Surrogate-model predictions

wurtzite AlN (P63mc), Ca on Al's site next to Nb on Al's site / ML-HSE06 (remark: shallow levels aren't counted) / transition level above valence band (+1/0) 3.54 eV
ZrSiO4 (I41/amd), Al on Si's site next to Cd on Zr's site / estimated HSE06 (remark: shallow levels aren't counted) / transition level above valence band (-1/-2) 1.35 eV
cubic diamond (C), complex formed by substitutional Ca and substitutional Si (Ca_C–Si_C) / ML-HSE06 / binding energy (positive if they attract) (Ca_C(-2) + Si_C(0) → Ca_C–Si_C(-2)) -1.34 eV
Ga1 In1 O4 Zn1 (P2/m), complex formed by a substitutional Nb impurity at the In site and a substitutional Ta impurity at the In site (Nb_In–Ta_In), compositionally ordered alloy / estimated HSE06 / binding energy (positive if they attract) (Nb_In(+2) + Ta_In(+2) → Nb_In–Ta_In(+4)) -0.85 eV
monoclinic HfO2 (P21/c), Ti on Hf's site next to interstitial Fe / ML-predicted HSE06 / binding energy (positive if they attract) (Ti_Hf(0) + Fe_i(+4) → Ti_Hf–Fe_i(+4)) 0.65 eV
ceria (CeO2) (Fm-3m), Hf on Ce's site next to Si on O's site / surrogate HSE06 (remark: shallow levels aren't counted) / transition level above valence band (+6/+4) 1.76 eV
Hf1 O4 Si1 (I41/amd), complex formed by a substitutional Cu impurity at the Hf site and a substitutional Cu impurity at the Hf site (Cu_Hf–Cu_Hf) / estimated HSE06 (remark: shallow levels aren't counted) / transition level above valence band (0/-1) 0.82 eV
hexagonal GaN, complex formed by a substitutional Li impurity at the Ga site and a Ga-site vacancy (Li_Ga–V_Ga) / estimated HSE06 / binding energy (positive if they attract) (Li_Ga(-1) + v_Ga(0) → Li_Ga–v_Ga(-1)) 1.17 eV
TiO2 (P42/mnm), Ta migration by the interstitial mechanism, rutile, charge +3 / ML-HSE06 / migration barrier 1.88 eV
zinc-blende GaAs (F-43m), Ge on Ga's site next to Sc on Ga's site / estimated HSE06 / binding energy (positive if they attract) (between neutral defects) 0.01 eV
hexagonal La2O3, complex formed by a substitutional Sc impurity at the La site and an O self-interstitial (Sc_La–O_i) / surrogate HSE06 / binding energy (positive if they attract) (Sc_La(0) + O_i(+2) → Sc_La–O_i(+2)) 0.45 eV
sinoite (Si2N2O), complex formed by a substitutional C impurity at the N site and a substitutional Cd impurity at the Si site (C_N–Cd_Si) / estimated HSE06 (remark: shallow levels aren't counted) / transition level above valence band (0/-1) 1.53 eV